crystal	theory	remark	eWF [eV]
IrSc on amorphous Al2O3 with 7 O/nm² between them	ML-DFT (r2SCAN)	a learned potential made the glass; this method failed a lab check	4.2
Ta3Ni/a-HfO2	ML-DFT (r2SCAN)	a learned potential made the glass; this method failed a lab check	3.8
crystalline W3PdC4/a-ZrO2, with 2 interfacial O atoms per nm²	ML-DFT (r2SCAN)	a learned potential made the glass; this method failed a lab check	4.8
Al3Sn/a-SiO2	ML-DFT (r2SCAN)	a learned potential made the glass; this method failed a lab check	4.0